Output of a DFT surrogate (not calculations)

an ML model of the study of adsorption in HSE06 (starting from r2SCAN's structures) gives the KIr4Co4(100) surface (I422) an energy of adsorption of OH from the Heyd–Scuseria–Ernzerhof (HSE06) functional of -0.53 eV.

ML-PBEsol predicts that Cr2SnSe4 (Fd-3m) has an electrical resistivity at 300 K of 110 μΩ·cm.

ML-r2SCAN gives InSb2Te (P-3m1) an incompressibility of 20.1 GPa.

ML-r2SCAN predicts that Mg3Si on amorphous Al2O3 (remark: a learned potential made the glass; this method failed a lab check) has an EWF of 3.31 eV.

ML-RPBE predicts that the Cu3Cr2IrO6(13-1) surface (C2/m) has an adsorption energy of atomic oxygen at the GGA-RPBE level of 0.79 eV.

ML-r2SCAN+rVV10 gives Pnma BiF3(010) deposited on P63/mmc Li3As(10-10) (remark: this method failed a lab check) an ideal work of separation of 1.09 J m-2.

ML-r2SCAN predicts that amorphous Fe72P22B6 (remark: a learned potential made the glass) has a formation energy per atom (E_form) of -0.12 eV/atom.

ML-r2SCAN+rVV10 gives bilayer VMoSe4 (remark: this method failed a lab check) a W_sep of 0.363 J m-2.

ML-RPBE gives the AlAuSn2(10-10) surface (P-3m1) an adsorption energy of atomic hydrogen at the GGA-RPBE level of 0.06 eV.

ML-r2SCAN predicts that Rb3CaZn2F9 (P1) has an average electron effective mass of 0.53 m0.

ML-r2SCAN+rVV10 with HSE06 band edges gives the R-3m Pt2Te3(0001)/C2221 Y3TaO7(110) interface (remark: this method failed a lab check) an n-type Schottky barrier of 2.25 eV.

ML-r2SCAN+rVV10 predicts that P63/mmc Co(0001) on I41/amd YVO4(100) (remark: this method failed a lab check) has an ideal work of separation of 1.03 J m-2.

ML-r2SCAN predicts that PbTbCuS3 (Pnma) has an incompressibility of 60 GPa.

ML-r2SCAN with HSE06 band edges predicts that an Al dopant on a Mg site (AlMg) in Mg2ZnSeS2 (Cmc21) (Δμ at the growth limit of lowest defect ΔH_f) (remark: further charges may be stable) has an energy of defect formation with the Fermi level at the gap centre of -0.44 eV.

ML-r2SCAN+rVV10 gives C14H8AlN6O2 (P-1) a predicted energy gap of 1.25 eV.

ML-r2SCAN gives Sr2ScVO6 (R-3) a valence-band hole effective mass of 2.31 m0.

ML-r2SCAN gives LiBe4SbN4 (Pmmn) an incompressibility of 128 GPa.

ML-DD-RSH-CAM gives an O interstitial (O_i) in La2Lu4Si5O18 (Imma) (remark: further charges may be stable) a (+1/0) level relative to the valence band maximum of 0.85 eV.

ML-r2SCAN+rVV10 predicts that P63/mmc Ta2AlC(0001) on Fd-3m C(110), fit 2 (remark: this method failed a lab check) has an ideal work of separation of 6.03 J m-2.

ML-r2SCAN predicts that ZrNb4Al8 (I4/mmm) has a formation energy of -0.44 eV/atom.

ML-r2SCAN+rVV10 with HSE06 band edges gives TiN(001) on top of HfO2(−111) (baddeleyite structure) an n-type Schottky barrier of 1.28 eV.

ML-HSE06 gives NaCeZnTe3 (Cmcm) a predicted energy gap of 2.32 eV.

ML-r2SCAN with HSE06 band edges gives HfNi2Ga on Ga2AsSb(001) (remark: this method failed a lab check) an n-type Schottky barrier of 0.02 eV.

ML-r2SCAN predicts that LaMnRh2 (Fm-3m) has a predicted energy gap of 0.00 eV.